Estimates for ideal, clean interfaces

Crystal  Theory  Remark  Work per unit area to separate the interface into two free surfaces [J/m^2]
orthorhombic ScGe2 (010) covered by orthorhombic Ru2Si (100)  ML-predicted r2SCAN+rVV10  -  4.75
hexagonal LaSeF (10-10) covered by hexagonal NbAu2 (11-20)  ML-predicted r2SCAN+rVV10  this method failed a lab check: work of separation  0.98
tetragonal CdSnAs2 (110) covered by orthorhombic BaPd (010)  ML-predicted r2SCAN+rVV10  this method failed a lab check: work of separation  1.19
orthorhombic MgSiN2 (010) covered by cubic HfB12 (100)  ML-predicted r2SCAN+rVV10  this method failed a lab check: work of separation  3.73
orthorhombic Ag3Sn (021) covered by hexagonal Ru (10-11)  ML-predicted r2SCAN+rVV10  -  3.1
orthorhombic TiGe2 (010) covered by fcc Au (110)  ML-predicted r2SCAN+rVV10  -  2.31
hexagonal ZrNi3 (0001) covered by hexagonal Tm (0001)  ML-predicted r2SCAN+rVV10  -  3.71
P63/mmc BaNiO3(11-20) on Fm-3m TbN(100)  ML-predicted r2SCAN+rVV10  -  2.23
orthorhombic AlGaN2 (100) [wurtzite (11-20)] covered by monoclinic CoGe (100)  ML-predicted r2SCAN+rVV10  this method failed a lab check: work of separation  1.83
β-YSF (0001) covered by trigonal Ag2F (10-10)  ML-predicted r2SCAN+rVV10  this method failed a lab check: work of separation  0.78
P63/mcm Hf5Ge3(0001) on P-3m1 BaMg2As2(0001)  ML-predicted r2SCAN+rVV10  this method failed a lab check: work of separation  2.29
γ-AgI (111)B covered by SnSe (100) [Pnma]  ML-predicted r2SCAN+rVV10  -  0.35
β-Mo2N (001) covered by rock-salt GdSb (100)  ML-predicted r2SCAN+rVV10  -  2.75
Pm-3m HoTl(100) on P4/mmm TiAl(101)  ML-predicted r2SCAN+rVV10  -  2.75
cubic SrHg (111) covered by hexagonal YCu5 (10-10)  ML-predicted r2SCAN+rVV10  -  1.83
marcasite-type OsSb2 (010) covered by hexagonal Ru2B3 (10-10)  ML-predicted r2SCAN+rVV10  this method failed a lab check: work of separation  2.49
cubic TiC (100) covered by TiSi2 (010) [Cmcm]  ML-predicted r2SCAN+rVV10  -  2.86
hexagonal Ta3AlC2 (0001) covered by CrB-type TaB (111)  ML-predicted r2SCAN+rVV10  -  5.6
Im-3m Fe(100) on Cmcm ScGe(111)  ML-predicted r2SCAN+rVV10  -  3.12
bcc Nb (110) covered by tetragonal MoSi2 (110)  ML-predicted r2SCAN+rVV10  -  4.69
cubic LaPb3 (100) covered by L12 NbRh3 (100)  ML-predicted r2SCAN+rVV10  -  3.04
tetragonal BPO4 (100) covered by cubic LaSb (100)  ML-predicted r2SCAN+rVV10  this method failed a lab check: work of separation  0.39
cubic PbS (110) covered by half-Heusler TaRuSb (100)  ML-predicted r2SCAN+rVV10  -  1.59
rhombohedral Bi2Se3 (0001) covered by hexagonal CdS (0001)B  ML-predicted r2SCAN+rVV10  -  0.34